Surrogate-model predictions

ML-estimated HSE06 predicts that Al on Zr's site next to B on Zr's site in HfZrO4 [Pc] (an ordered alloy) has a binding energy (positive if they attract) (Al_Zr(-1) + B_Zr(-3) → Al_Zr–B_Zr(-4)) of 0.11 eV.
ML-estimated HSE06 gives Ga replacing a Zr atom next to W substituting for Zr in monoclinic ZrO2 (remark: shallow levels aren't counted) a ε(-2/-3) referenced to the valence band edge of 5.18 eV.
ML-predicted HSE06 predicts that the nearest-neighbour configuration of one Mn atom in place of a host Al atom and the Si_Al substitutional defect in α-Al2O3 [R-3c] has a binding energy for E_F pinned at the conduction band's bottom of -0.21 eV.
estimated HSE06 predicts that substitutional Zn on the Si site next to the N interstitial in Si-I (remark: shallow levels aren't counted) has a E(0/-1) − E_VBM of 0.48 eV.